ML estimates for possibly hypothetical materials (not calculations)

Within ML-vdW-DF-cx, KCd4GeSbS8 (P21/c) is found to have an estimated bandgap energy of 1.81 eV. Within ML-r²SCAN, Mg5Ir2Be4 (P2/m) is found to have an estimated bandgap energy of 0.00 eV.